Machine-learning estimates, not calculations

- GeO2 (P42/mnm), interstitial Mo diffusion, rutile, charge +6: ML-estimated r2SCAN hopping barrier for long-range diffusion 1.71 eV
- rutile SnO2, B on the Sn sublattice paired with the F-on-O substitution at nearest-neighbour distance: estimated HSE06 pair binding energy for a Fermi level at the conduction band's bottom 1.15 eV
- CdTe (F-43m), zirconium hopping via vacancies, zinc-blende, on Cd's site, paired with a vacancy of Cd, charge -2: ML-estimated r2SCAN energy barrier for diffusion (excluding formation) 1.57 eV
- HfSiO4, interstitial N atom in charge state +1, zircon-type: estimated HSE06 migration barrier 2.07 eV
- monoclinic HfO2, single F atom replacing O and one K atom in place of a host Hf atom on neighbouring sites: ML-predicted HSE06 binding energy for F_O(+1) + K_Hf(-1) → F_O–K_Hf(0) 1.06 eV
- α-Al2O3 (R-3c), C on O's site next to Ta on Al's site: surrogate HSE06 (remark: shallow levels aren't counted) -2/-4 level below the conduction band minimum 0.01 eV
- silicon, Ba atom occupying a Si site paired with an extra, interstitial Ni atom: surrogate HSE06 binding energy with the Fermi level at mid-gap 0.89 eV
- 2H-MoS2, Al on Mo's site next to Ta on Mo's site: surrogate HSE06 (remark: shallow levels aren't counted) -1/-2 level below the conduction band minimum 1.1 eV
- alpha-quartz SiO2 (P3221), nearest-neighbour pair of an interstitial K atom and Y occupying one Si site: ML-HSE06 (remark: shallow levels aren't counted) ε(+2/+1) above the valence band maximum 0.36 eV
- rock-salt MgO, nitrogen interstitial beside a hydrogen atom at an interstitial site: ML-predicted HSE06 complex binding energy for total charge +1 0.87 eV
- IGZO (InGaZnO4) (P2/m), interstitial vanadium atom adjacent to a substitutional Mg impurity at the In site, ordered alloy structure: ML-predicted DFT-HSE06 association energy for Fermi energy at the valence band edge (positive means attraction) 1.15 eV
- wurtzite AlN, complex of a La_Al substitution and tin at an aluminum site: estimated HSE06 (remark: shallow levels aren't counted) thermodynamic +2/+1 level above the valence band 0.14 eV
- 4H-SiC (P63mc), nearest-neighbour pair of Cu on the Si sublattice and an extra Cl atom between lattice sites: estimated HSE06 (remark: shallow levels aren't counted) ε(0/-1) referenced to the valence band edge 1 eV
- hexagonal GaN, vacant nitrogen site paired with interstitial carbon: ML-HSE06 pair binding energy at total charge 0 2.68 eV
- fluorite CaF2, Sn_Ca substitutional defect immediately neighbouring substitutional O on the F site: estimated HSE06 binding energy (positive if they attract) (O_F(-1) + Sn_Ca(-2) → O_F–Sn_Ca(-3)) -0.43 eV
- TiO2, In interstitial with charge +1, anatase: ML-predicted HSE06 kinetic barrier to long-range diffusion 0.92 eV
- Hf0.5Zr0.5O2 in hafnia's polar orthorhombic form, with Hf and Zr in alternate (001) planes, Be at a Hf site paired with a H interstitial: estimated HSE06 (remark: shallow levels aren't counted) +2/+1 ionization level above the VBM 0.62 eV
- orthorhombic Si2N2O, Cl at a site normally held by O in the first coordination shell of F on the N sublattice: surrogate HSE06 (remark: shallow levels aren't counted) transition level above valence band (+1/-1) 4.27 eV
- LaAlO3, mobile interstitial W [+6], rhombohedral: estimated HSE06 energy barrier for diffusion (excluding formation) 3.65 eV
- WS2 (P63/mmc), Ca interstitial with charge +2, bulk 2H: ML-predicted HSE06 migration barrier 1.41 eV
- β-Ga2O3, nearest-neighbor pair of a vacancy on the Ga site and substitutional Sr on the Ga sublattice: surrogate HSE06 binding energy when E_F lies at the conduction band's bottom -0.39 eV
- AlAs (F-43m), Ag_Al-V_Al pair [-5], zinc-blende: ML-estimated HSE06 kinetic barrier to long-range diffusion 1.88 eV
- β-Si3N4 (P63/m), complex of Ga substituting for Si and a Zr_Si substitution: surrogate HSE06 complex binding energy, Ga_Si(-1) + Zr_Si(-1) → Ga_Si–Zr_Si(-2) -0.6 eV
- wurtzite ZnO (P63mc), extra Li atom between lattice sites next to substitutional Si on the Zn site: ML-HSE06 binding energy (positive if they attract) (Fermi level at the valence band's top) -1.03 eV
- YF3 (Pnma), migration of interstitial B, orthorhombic, charge -1: ML-estimated HSE06 kinetic barrier to long-range diffusion 1.13 eV
- bixbyite In2O3, single Mn atom replacing In with a single As atom replacing O as its nearest neighbour: ML-predicted HSE06 (remark: shallow levels aren't counted) position of the +1/0 level above the VBM 2.09 eV
- hexagonal BN, complex of silicon substituting for boron and a Sn_B substitution: ML-estimated HSE06 association energy for Si_B(0) + Sn_B(-1) → Si_B–Sn_B(-1) 0.79 eV
- tetragonal SrTiO3, nearest-neighbor pair of an In atom occupying a Ti site and Ga replacing a Ti atom: ML-HSE06 binding energy with the Fermi level at the host's own trapped hole's level 0.2 eV
- diamond, As replacing a C atom paired with substitutional Cl on the C sublattice: estimated HSE06 pair binding energy (As_C(0) + Cl_C(-1) → As_C–Cl_C(-1)) 4.67 eV
- cubic Y2O3 (Ia-3), Na on Y's site next to Si on Y's site: surrogate HSE06 (remark: shallow levels aren't counted) 0/-1 level, VBM-referenced 1.26 eV
- SiGe, ordered as zinc blende (the real alloy is random), Ga on Si's site next to interstitial Co: surrogate HSE06 E_B (neutral) 1.44 eV
- fcc Cu, F_Cu with a neighbouring V_Cu: estimated r2SCAN activation energy for migration 0.7 eV